# A fitted model's guesses for real and hypothetical materials (not first-principles results)

According to ML-DFT-HSE06, BeIn₂TeS₃ (#1) has an electronic polarisability of 25.3 Å³ per formula unit.

According to ML-DFT-r2SCAN, Mg₁₆TeS₁₅ (#217) (at 300 K) has a lattice thermal conductivity of 10.2 W/(m K).

At the ML-DFT-r2SCAN level, Sr₂InNbO₆ (#225) shows a mean longitudinal polar phonon of 62.1 meV.

At the ML-r2SCAN with HSE06's shift level, amorphous ZnO-In₂O₃-SnO₂-Ga₂O₃ (molar ratio 59.5:16.1:21.4:3) (remark: a learned potential made the glass; this method failed a lab check) shows a refractive index at 633 nm of 2.096.